Calculated results with some random noise added

| crystal | system | method | remark | result |
|---|---|---|---|---|
| monoclinic ZrO2 | interstitial He atom, q = 0 | approximate r2SCAN | - | migration barrier (within the (1 0 0) plane) 1.49 eV |
| 4H-SiC | interstitial N atom next to the P_Si substitutional defect | approximate HSE06 | N_i can rearrange into a lower defect | neutral complex dissociation energy 2.57 eV |